Within ML-r2SCAN+rVV10, the (1 0 2) surface plane of silver mercury aluminum sulfide (AgHg2AlS4) in No. 121 is found to have an ionization potential of 6.1 eV.
Within ML-r2SCAN, intermetallic Ag9Au2Sn in No. 123 is found to have a plasma energy ħω_p of 6.8 eV.
Within ML-HSE06, the V_Se defect in cesium platinum selenide (Cs2Pt3Se4) in No. 194 (remark: further charges may be stable) is found to have an E(+/0) - E_VBM of 0.1 eV.
Within ML-r2SCAN, AsBMo7Sb14Sn7 in No. 28 is found to have a shear modulus of 71 GPa.
Within ML-r2SCAN, amorphous SiO2/HfO2 with an oxide layer of 75% Ca and 25% Tl (remark: a learned potential made the glass; this method failed a lab check; the HfO2 is largely crystalline) is found to have a threshold-voltage change (ΔVTH) of -0.97 V.
B16HfLu3MgTa3 in No. 191 was studied in ML-r2SCAN, where its bulk modulus B0 equals 232 GPa.
The (1 0 -1) surface plane of sodium barium tantalum nitride (Na3Ba2TaN4) in No. 15 (from the bulk band edges) was studied in ML-r2SCAN, where its ionization potential equals 2.0 eV.
Within ML-r2SCAN, quasi-harmonic to first order, zinc manganese oxide (ZnMnO2) in No. 63 is found to have an average linear CTE at room temperature (r2SCAN) of 6 10⁻⁶/K.
Within ML-HSE06 + SOC, the Si0.90625Ge0.09375/In0.125Al0.875Sb heterojunction grown on Si0.75Ge0.25(001) (remark: this method failed a lab check) is found to have a conduction band offset Ec(In0.125Al0.875Sb) − Ec(Si0.90625Ge0.09375) of 0.1 eV.
Within ML-HSE06, double perovskite CaIrO6Sr2 is found to have a predicted VBM–CBM gap of 1.8 eV.
amorphous Co87Hf8Si5 alloy was studied in ML-r2SCAN (remark: a learned potential made the glass; the modulus is about 15% above a fully relaxed glass's), where its Young's modulus equals 157 GPa.
HfZrFe2Sb2 in P-4m2 was studied in ML-r2SCAN, where its bulk modulus B0 equals 122 GPa.
Within an ML model of the study of a defect (r2SCAN, against HSE06's band edges), the Pr_Zr defect in N2O3Zr3 in No. 63 (remark: further charges may be stable) is found to have a defect formation energy E_f (EF at midgap, most favorable chemical potentials) of 2.2 eV.
Ba6Ca3Mo5O34Ta4 in No. 14 was studied in ML-r2SCAN, where its low-frequency dielectric constant equals 32.
Within ML-r2SCAN, amorphous 36.3Bi2O3·26.7SiO2·25.2ZrO2·11.9Al2O3 (remark: a learned potential made the glass) is found to have a dielectric constant κ (static) of 19.
Within ML-r2SCAN, tantalum iron phosphide (TaFe4P2) in No. 136 is found to have a bulk modulus B0 of 180 GPa.